Estimates, from a fitted model

# ML-estimated Debye temperature Θ_D [K]; ML-estimated formation enthalpy [eV/atom]; ML-estimated thermal conductivity [W/(m K)]; ML-estimated elastic modulus E [GPa]; ML-estimated bulk modulus [GPa]
Mo5Ge1.7Sb1.3 = 383 -0.11 15.4 250 204
Sm₃PO₇ = 418 -3.6 1.59 160 142
Mo5SiV2 = 492 -0.28 28.5 320 249
tetragonal KAl₀.₉₉Ga₀.₀₁Ge (potassium aluminum gallium germanide) (P4/nmm) = 265 -0.31 3.43 48 32.2
BaNiSn intermetallic = 194 -0.50 1.70 52 43.9
SrZr2Bi2 = 191 -0.68 4.83 80 59
GaCoSbTe₃ = 194 -0.28 1.33 56 37.2
orthorhombic Pr₂Rh₃Si₅ (praseodymium rhodium silicide) (Ibam) = 376 -1.0 9.2 180 144
cubic Er₂Zr₂O₇ (erbium zirconium oxide) (Fd3̄m) = 513 -3.8 1.88 230 171
ZrO₁.₉S₀.₁ = 560 -3.7 5.2 220 186
Ba₀.₉₂Pd₄Sb₈.₈Sn₃.₂ = 219 -0.44 8.4 90 74
HoNi₂In intermetallic = 279 -0.46 27.3 120 104
cubic NbAlFe₂ intermetallic (Fm3̄m) = 582 -0.35 20.0 340 200
Re₃Ge₆.₃₆Ga₀.₆₄ = 422 -0.07 9.9 270 175
Li₂Pd₃Rh intermetallic = 291 -0.27 55 120 131
cubic TbAs₂ (terbium arsenide) (Fd3̄m) = 283 -1.1 5.1 110 79